Estimates, from a fitted model

ML-estimated Debye temperature θ_D [K]
NaHf2As2: 240
Ba3Ta6O11 (space group P-3m1): 400
YAgGe: 340
Ca4Cr3O10: 540
EuAl1.88Ga2.12: 300
Si2Pt: 360
CoSiAg4PSe4: 190
Sr3Nb2ZnO9: 400
Mo5Si0.5P2.5: 450
La4Be33Pt16: 360
SrMn2Bi2: 190
HfZrTi: 250
Sm0.25Yb0.75IrSn: 220
TiZn2Bi: 240
CoGa4LaSi2: 370
Ta2Mn2Se7: 190